Learned estimates of DFT results for known or invented materials (not simulated directly).

crystal, space group, case, functional, change in net magnetic moment per vacancy [μB]
Ca2AlCrO5, Ima2, point defect Vac_O (q = 0), ML-r²SCAN, -0.004